# A fitted model's guesses for known or invented materials (not first-principles results)

At the ML-r2SCAN+U level, AlB2FeO6 (R-3) shows a mean phonon frequency of 583 cm-1. According to ML-HSE, Gd2SeTe2 (P-3m1) has a reflectance below the gap of 0.228. According to ML-HSE06 + SOC, the Si1−xGex (x = 0.875)/Ge heterojunction (substrate: Si0.5Ge0.5(001)) has a predicted first layer's gap of 0.77 eV. At the ML-r2SCAN+rVV10 and r2SCAN level, CuInPbSe4 (I-4) shows a largest longitudinal d of 8.4 pC/N. According to ML-r²SCAN, Cu2MgN6NpPuZr (P2/m) (at 300 K) has a lattice thermal conductivity of 4.5 W/(m K). At the ML-r²SCAN level, Ag5P8 (C2/m) shows a hole density of states mass of 1.01 m_e. According to ML-r2SCAN+rVV10 shifted to the HSE06 gap, C14H10FAsO2 (P21) has a birefringence at 589 nm of 0.234. At the ML-r²SCAN level, BaFSe2Sr (P4/nmm) shows a reflectance (450 nm) of 13.9 %.